Properties predicted by machine learning for known or invented materials (not first-principles results).

* monoclinic cadmium oxalate (CdC2O4) (P2_1/c, no. 14), Vac(Cd), in the growth limit that most favours this defect: ML-r2SCAN with HSE06 band edges (remark: further charges may be stable) formation energy for EF in the middle of the band gap 1.95 eV
* monoclinic CaGeO4 (P2/c, no. 13), Cl(i), in the growth limit that most favours this defect: ML-r2SCAN with HSE06 band edges (remark: further charges may be stable) formation energy for EF in the middle of the band gap 3.85 eV
* monoclinic ordered MgHfAs0.5P1.5 (C2, no. 5), P(As), in the growth limit that most favours this defect: ML-r2SCAN with HSE06 band edges (remark: further charges may be stable) formation energy for EF in the middle of the band gap 0.00 eV
* cubic Hf3GeO8 (P-43m, no. 215), Sb(Ge), in the growth limit that most favours this defect: ML-r2SCAN with HSE06 band edges (remark: further charges may be stable) formation energy for EF in the middle of the band gap 0.60 eV
* orthorhombic HgCu2SiSe4 (Pmn2_1, no. 31), Li(Hg), in the growth limit that most favours this defect: ML-r2SCAN with HSE06 band edges (remark: further charges may be stable) formation energy for EF in the middle of the band gap 0.10 eV
* CaCN2 (R-3m), O on N's site, in the growth that favours it most: ML-r2SCAN with HSE06 band edges (remark: further charges may be stable) formation energy for EF in the middle of the band gap 2.28 eV
* orthorhombic In3Al11Si3O27 (Imm2, no. 44), H(i), in the growth limit that most favours this defect: ML-r2SCAN with HSE06 band edges (remark: further charges may be stable) formation energy for EF in the middle of the band gap 0.28 eV
* hexagonal ScK3Ge2O7 (P6_3/mmc, no. 194), Vac(O), in the growth limit that most favours this defect: ML-r2SCAN with HSE06 band edges (remark: further charges may be stable) formation energy for EF in the middle of the band gap 0.70 eV
* monoclinic ordered BeSiAs1.5P0.5 (C2, no. 5), Sn(As), in the growth limit that most favours this defect: ML-r2SCAN with HSE06 band edges (remark: further charges may be stable) formation energy for EF in the middle of the band gap 1.61 eV
* orthorhombic Sr2ScGaO5 (strontium scandium gallium oxide) (Ima2, no. 46), Y(Sr), in the growth limit that most favours this defect: ML-r2SCAN with HSE06 band edges (remark: further charges may be stable) formation energy for EF in the middle of the band gap -0.15 eV
* cubic ordered In0.875Al0.125Sb (F-43m, no. 216), Vac(Sb), in the growth limit that most favours this defect: ML-r2SCAN with HSE06 band edges (remark: further charges may be stable) formation energy for EF in the middle of the band gap 2.09 eV
* CdSiP2 (I-42d), Se on P's site, in the growth that favours it most: ML-r2SCAN with HSE06 band edges (remark: further charges may be stable) formation energy for EF in the middle of the band gap 0.73 eV
* mazorite (barium phosphate), K(Ba), in the growth limit that most favours this defect: ML-r2SCAN with HSE06 band edges (remark: further charges may be stable) formation energy for EF in the middle of the band gap -1.55 eV
* GaAl7N8 (Cm), Zn on Al's site: an ML model of the study of a defect (r2SCAN, against HSE06's band edges) (remark: further charges may be stable) mid-gap defect formation energy in the most favourable chemical-potential limit 1.17 eV
* tetragonal BaNa2SiO4 (I-42m, no. 121), Vac(O), in the growth limit that most favours this defect: ML-r2SCAN with HSE06 band edges (remark: further charges may be stable) formation energy for EF in the middle of the band gap 0.89 eV
* cubic zinc sulfide (ZnS) (F-43m, no. 216), Po(S), in the growth limit that most favours this defect: ML-r2SCAN with HSE06 band edges (remark: further charges may be stable) formation energy for EF in the middle of the band gap 1.75 eV
* AgMgGaTe3 (Cc), Ag vacancy: an ML model of the study of a defect (r2SCAN+rVV10, against HSE06's band edges) (remark: further charges may be stable) mid-gap defect formation energy in the most favourable chemical-potential limit 0.07 eV
* Mg3Zn3PdO8 (R-3m), C on O's site, in the growth that favours it most: ML-r2SCAN with HSE06 band edges (remark: further charges may be stable) formation energy for EF in the middle of the band gap 7.66 eV
* orthorhombic strontium metaborate (SrB2O4) (Pccn, no. 56), Be(B): an ML model of the study of a defect (r2SCAN, against HSE06's band edges) (remark: further charges may be stable) mid-gap defect formation energy in the most favourable chemical-potential limit 0.32 eV
* monoclinic yttrium tantalate (YTaO4) (C2/c, no. 15), Pd(O), in the growth limit that most favours this defect: ML-r2SCAN with HSE06 band edges (remark: further charges may be stable) formation energy for EF in the middle of the band gap 3.14 eV
* monoclinic AuSiNS (C2/c, no. 15), Vac(N), in the growth limit that most favours this defect: ML-r2SCAN with HSE06 band edges (remark: further charges may be stable) formation energy for EF in the middle of the band gap 3.31 eV
* trigonal Sr2CaO3 (strontium calcium oxide) (P-3m1, no. 164), H(i), in the growth limit that most favours this defect: ML-r2SCAN with HSE06 band edges (remark: further charges may be stable) formation energy for EF in the middle of the band gap 1.05 eV
* monoclinic ordered Cd0.5Zn0.5Se (Cm, no. 8), Mg(Cd), in the growth limit that most favours this defect: ML-r2SCAN+rVV10 with HSE06 band edges (remark: further charges may be stable) formation energy for EF in the middle of the band gap 0.02 eV
* orthorhombic potassium triniobate (KNb3O8) (Cmcm, no. 63), N(O), in the growth limit that most favours this defect: ML-r2SCAN with HSE06 band edges (remark: further charges may be stable) formation energy for EF in the middle of the band gap 2.62 eV